Every entry in this file is a machine-learned estimate of what the listed functional would return, not a calculated or measured result. Some random noise has been added.

Here the interstitial detachment energy (cost of moving the added interstitial far from the cluster, all species neutral) for Pd at an interstitial site held at a cluster of four N substituted next to a vacancy in Si is given by ML-predicted HSE06 as 0.46 eV.
In the ML-predicted HSE06 description of a vacancy with two Bi and one S on neighbouring lattice sites in Ge (Fd-3m), the total binding energy (energy released on assembling the neutral cluster from isolated neutral defects) is about 5.5 eV.
[ML-predicted r2SCAN] The work of separation after relaxation for the NiAl(110)-on-HfO2(111) (baddeleyite structure) interface carrying S at 6.8 atoms per nm² (remark: not checked against measurements) is 0.6 J/m2.
Density functional theory with ML-predicted r2SCAN+rVV10 puts the relaxed separation work for Cd(0001) in contact with B-ended Mo2B(001) (CuAl2 structure) across an interface containing S at a dose of 6.5e14 cm^-2 (remark: this method has passed no lab check, and failed one on pairs that react) at 0.6 J/m2.
For the total cluster binding energy for the dopant-decorated vacancy In3SeV in Si (remark: all defects neutral), the ML-predicted HSE06 value is about 7.38 eV.
Next is Te on the Si sublattice at the Si(111) face beneath a layer of NbCr2 (remark: an idealized interface), where ML-predicted r2SCAN puts the interface segregation energy (referenced to the dopant inside the semiconductor, negative if the best interface site attracts it) at -2.4 eV.
We consider the nearest-neighbour pair of an extra Na atom between lattice sites and Br occupying one Ge site in SiGe, for which the ML-predicted HSE06 binding energy (energy released when two neutral defects form a neutral pair) is about 1.4 eV.
ML-predicted HSE06 puts the stepwise interstitial binding energy for one H atom in an interstitial position added to the BeV complex in germanium (remark: all defects neutral) at 1.91 eV.
